Values estimated by a neural network for real and hypothetical materials

When BaMg9Fe3Si4Pt14 in #156 is calculated with ML-r²SCAN, the lowest unscreened intraband plasma energy over electric-field directions is 1.56 eV. When Mg2FeCoRh intermetallic in #65 is calculated with ML-r²SCAN, the lowest unscreened intraband plasma energy over electric-field directions is 3.63 eV.